Within ML-r²SCAN, MnCu2GeTe4 [I-42m, No. 121] is found to have a total (electronic + ionic) dielectric constant of 15.

KTl2LaBr6 [Cc] was studied in ML-r²SCAN and r²SCAN+rVV10, where its total (electronic + ionic) dielectric constant equals 10.

GaSrBTe2Se2 [Cccm, No. 66] was studied in ML-r²SCAN and r²SCAN+rVV10, where its total (electronic + ionic) dielectric constant equals 11.

K2Te2 [Pbam, No. 55] was studied in ML-HSEsol, where its total (electronic + ionic) dielectric constant equals 9.

Sr7Ca17Sb4P12 [C2/m] was studied in ML-r²SCAN and r²SCAN+rVV10, where its total (electronic + ionic) dielectric constant equals 16.

Within ML-r²SCAN and HSE06, Fe2GaCa3Te2AsO3 [Pnma, No. 62] is found to have a total (electronic + ionic) dielectric constant of 15.

ZnPt3O7 [R-3] was studied in ML-PBEsol, where its total (electronic + ionic) dielectric constant equals 10.

Ca5BaS6 [C2/m, No. 12] was studied in ML-r²SCAN, where its total (electronic + ionic) dielectric constant equals 12.

Within ML-r²SCAN and HSE06, GaY3O6 [Cmc2_1, No. 36] is found to have a total (electronic + ionic) dielectric constant of 13.

Cu2Y2O2TeSe [P4mm, No. 99] was studied in ML-r²SCAN, where its total (electronic + ionic) dielectric constant equals 19.

SrCaTe2Pd2O12 [Pc] was studied in ML-r²SCAN, where its total (electronic + ionic) dielectric constant equals 13.

Within ML-HSE06, Ca2Ga2BAuO8 [C2/c, No. 15] is found to have a total (electronic + ionic) dielectric constant of 11.

Within ML-r²SCAN+U, with PBEsol+U's ε∞, Mn4Ca3RaO12 [Im-3m, No. 229] is found to have a total (electronic + ionic) dielectric constant of 95.

PrSrBaSbO6 [P2_1, No. 4] was studied in ML-r²SCAN, where its total (electronic + ionic) dielectric constant equals 19.

Within ML-r²SCAN, InSiPS [Pmn2_1, No. 31] is found to have a total (electronic + ionic) dielectric constant of 13.

HgAg2GeSeS3 [Cm, No. 8] was studied in ML-r²SCAN, where its total (electronic + ionic) dielectric constant equals 15.